In place of calculations or measurements, all entries below give a machine-learned model's estimate of what the named method would yield. Some random noise has been added.

ML-predicted hybrid DFT (HSE06) puts the Eb (neutral pair from neutral constituents, positive = bound) for a complex of a Ni interstitial and a W interstitial in antiferrodistortive O3SrTi at 0.85 eV.
According to ML-predicted hybrid DFT (HSE06), the pair binding energy for neutral pair from neutral constituents (positive means attraction) for W_Hf-V_O in o-HfO2 (No. 29) equals 2.1 eV.
Turning to a complex of a Mo substitutional on In and Al at an interstitial site in cubic In$_{2}$O$_{3}$, the ML-predicted hybrid DFT (HSE06) E$_{bind}$ (positive means attraction) for neutral defects amounts to about -1.4 eV.
Next is a Sb substitutional on O complexed with a missing O atom (Sb_O–v_O) in rutile germania, where ML-predicted hybrid DFT (HSE06) puts the binding energy (positive if they attract) (between neutral defects) at 1.2 eV.
Within the ML-predicted hybrid DFT (HSE06) approximation, the binding energy (positive if they attract) (between neutral defects) for Ca on W's site next to H on Se's site in 2H-WSe2 (P63/mmc) takes the value 1.5 eV.
For the complex binding energy for neutral defects (energy released on pairing) of Mo on In's site next to Re on In's site in CuAu-I ordered InGaAs2 (P-4m2, an ordered alloy), ML-predicted hybrid DFT (HSE06) yields -0.2 eV.
The ML-predicted hybrid DFT (HSE06) prediction for the pair binding energy for neutral defects (isolated defects minus complex) of a vacancy of Zn next to Sn on Zn's site in ZnTe (F-43m) is about 2.7 eV.
For the Ru interstitial adjacent to a P substitutional on O in cubic Sc₂O₃ (Ia3̄, no. 206), the ML-predicted hybrid DFT (HSE06) binding energy of the complex (neutral pair from neutral constituents, energy released on pairing) is about 3.7 eV.
For reference, the ML-predicted hybrid DFT (HSE06) binding energy (positive if they attract) (between neutral defects) for a H-on-C substitution adjacent to a Be-on-Si substitution (H(C)–Be(Si)) in 4H-silicon carbide (P63mc, #186) is 2.6 eV.
For Re on Sr's site next to interstitial Cu in tetragonal SrTiO3 (I4/mcm), the E_b (positive = bound) for neutral pair from neutral constituents expected from ML-predicted hybrid DFT (HSE06) is about 2.59 eV.
In the ML-predicted hybrid DFT (HSE06) description of the Cr$_{\mathrm{i}}$–Cl$_{\mathrm{C}}$ pair in zinc-blende carborundum, the binding energy of the complex (energy released on pairing) for neutral pair from neutral constituents is about 1.0 eV.
Evaluating the Eb (neutral defects, > 0 is attractive) for the Cd_Al–Va_O pair in rhombohedral perovskite lanthanum aluminium oxide with ML-predicted hybrid DFT (HSE06) gives 4.5 eV.
Applied to a F–Y defect pair (FS–YZn) in cubic zinc sulfide, ML-predicted hybrid DFT (HSE06) gives the complex binding energy for neutral defects (positive if bound) as about 1.2 eV.
The value we adopt for the ML-predicted hybrid DFT (HSE06) E_bind (neutral pair from neutral constituents, positive means attraction) of a defect pair of a lithium-on-tin substitution and a tin vacancy (Li(Sn)–V(Sn)) in cassiterite (stannic oxide) is -0.76 eV.
In this work, the binding energy E_b (isolated defects minus complex) for neutral defects for a pair made of a Pd-on-Si substitution and Fe in an interstitial position (Pd(Si)–Fe(i)) in tetragonal HfSiO4 (I41/amd, No. 141) at the ML-predicted hybrid DFT (HSE06) level is about 6.8 eV.
The ML-predicted hybrid DFT (HSE06) result for the pair binding energy (neutral defects, energy released on pairing) of a vacancy of Se next to Nb on Zn's site in zinc-blende ZnSe (F-43m) is 1.46 eV.
For reference, the ML-predicted hybrid DFT (HSE06) binding energy (positive if they attract) (between neutral defects) for the boron–antimony complex (B_i–Sb_O) in anatase titanium dioxide (I4_1/amd) is about 1.0 eV.
This section concerns the ruthenium adatom adjacent to tin substituting for W in 1L-WSe₂ (remark: all defects neutral), whose binding energy in ML-predicted hybrid DFT (HSE06) is 2.96 eV.
